Values estimated by a neural network for possibly hypothetical materials (not simulated directly).

Calculations on BN(110) (F$\bar{4}$3m) on a BaO$_2$(001) (I4/mmm) substrate with ML-r²SCAN+rVV10 with HSE06 band edges yield a valence band offset of the film with respect to the substrate of -2.02 eV.
With ML-r²SCAN+rVV10 with HSE06 band edges, we obtain for SnS(100) (Pnma) on a BaS$_3$(101) (P$\bar{4}$2$_1$m) substrate a valence band offset of the film with respect to the substrate of 0.67 eV.
With ML-r²SCAN+rVV10 with HSE06 band edges, we obtain for R-3m CuInO2(01-12) on Fm-3m CaO(100) a valence band offset of the film with respect to the substrate of 1.27 eV.
Calculations on P-3m1 AgScSe2(0001) on Ia-3 Dy2O3(110) with ML-r²SCAN+rVV10 with HSE06 band edges (remark: 4f levels left out) yield a valence band offset of the film with respect to the substrate of 2.47 eV.
With ML-r²SCAN+rVV10 with HSE06 band edges, we obtain for Rb$_2$SnCl$_6$(111) (Fm$\bar{3}$m) on an Ag$_2$MoO$_4$(111) (Fd$\bar{3}$m) substrate a valence band offset of the film with respect to the substrate of -2.26 eV.
With ML-r²SCAN+rVV10 with HSE06 band edges, we obtain for ZnSnSb$_2$(110) (I$\bar{4}$2d) on a CaMoO$_4$(001) (I4$_1$/a) substrate a valence band offset of the film with respect to the substrate of 4.13 eV.
With ML-r²SCAN+rVV10 with HSE06 band edges, we obtain for MgWO$_4$(11$\bar{1}$) (P2/c) on a Li$_2$S(111) (Fm$\bar{3}$m) substrate a valence band offset of the film with respect to the substrate of -2.71 eV.
Calculations on ThSe$_2$(100) (Pnma) on a NaCl(100) (Fm$\bar{3}$m) substrate with ML-r²SCAN+rVV10 with HSE06 band edges yield a valence band offset of the film with respect to the substrate of 1.86 eV.
Calculations on ZnTe(110) (F$\bar{4}$3m) on a Ga$_7$Te$_{10}$(01$\bar{1}$2) (R32) substrate with ML-r²SCAN+rVV10 with HSE06 band edges yield a valence band offset of the film with respect to the substrate of -0.12 eV.
Calculations on a cubic Na₂Te(110)/tetragonal K₂PtCl₄(111) junction with ML-r²SCAN+rVV10 with HSE06 band edges yield a valence band offset of the film with respect to the substrate of 1.46 eV.
With ML-r²SCAN+rVV10 with HSE06 band edges, we obtain for Ca$_2$AsI(10$\bar{1}$4) (R$\bar{3}$m) on a TeO$_3$(11$\bar{2}$0) (R$\bar{3}$c) substrate a valence band offset of the film with respect to the substrate of 3.00 eV.
With ML-r²SCAN+rVV10 with HSE06 band edges, we obtain for F-43m AlP(110) on Pnnm FeSe2(101) a valence band offset of the film with respect to the substrate of -0.58 eV.
With ML-r²SCAN+rVV10 with HSE06 band edges, we obtain for Cu$_2$SiS$_3$(010) (Cc) on a ZnSe(110) (F$\bar{4}$3m) substrate a valence band offset of the film with respect to the substrate of 0.57 eV.
Calculations on HfS$_2$(0001) (P$\bar{3}$m1) on a Sc$_2$S$_3$(001) (Fddd) substrate with ML-r²SCAN+rVV10 with HSE06 band edges yield a valence band offset of the film with respect to the substrate of -1.11 eV.
Calculations on RbCl(110) (Fm$\bar{3}$m) on a SrMg$_2$As$_2$(0001) (P$\bar{3}$m1) substrate, fit 2 with ML-r²SCAN+rVV10 with HSE06 band edges yield a valence band offset of the film with respect to the substrate of -4.28 eV.
Calculations on Nb$_2$O$_5$(001) (C2/c) on a MgF$_2$(101) (P4$_2$/mnm) substrate with ML-r²SCAN+rVV10 with HSE06 band edges yield a valence band offset of the film with respect to the substrate of 2.10 eV.
With ML-r²SCAN+rVV10 with HSE06 band edges, we obtain for P-4m2 AlInAs2(112) [zincblende (110)] on Cmcm La3TaO7(100) a valence band offset of the film with respect to the substrate of 1.75 eV.
Calculations on BAs(110) (F$\bar{4}$3m) on an AgGaTe$_2$(110) (I$\bar{4}$2d) substrate with ML-r²SCAN+rVV10 with HSE06 band edges yield a valence band offset of the film with respect to the substrate of 0.23 eV.
With ML-r²SCAN+rVV10 with HSE06 band edges, we obtain for RuAl$_2$(001) (Fddd) on a BaCl$_2$(001) (Pnma) substrate a valence band offset of the film with respect to the substrate of 4.15 eV.
Calculations on HfO$_2$(011) (Pbca) on a Mg$_2$Sn(110) (Fm$\bar{3}$m) substrate with ML-r²SCAN+rVV10 with HSE06 band edges yield a valence band offset of the film with respect to the substrate of -5.01 eV.
With ML-r²SCAN+rVV10 with HSE06 band edges, we obtain for LaRhO$_3$(110) (Pnma) on a BiVO$_4$(110) (C2/c) substrate, fit 2 a valence band offset of the film with respect to the substrate of 1.16 eV.
Calculations on Ba$_2$OTe(001) (P4/nmm) on a HoN(100) (Fm$\bar{3}$m) substrate with ML-r²SCAN+rVV10 with HSE06 band edges (remark: 4f levels left out) yield a valence band offset of the film with respect to the substrate of -0.89 eV.
With ML-r²SCAN+rVV10 with HSE06 band edges, we obtain for Pnnm FeP2(101) on Fd-3m ZnGa2O4(100) a valence band offset of the film with respect to the substrate of 2.89 eV.
With ML-r²SCAN+rVV10 with HSE06 band edges, we obtain for I4/mcm BaTe2(112) on I4/mmm K2HgO2(001) a valence band offset of the film with respect to the substrate of 2.31 eV.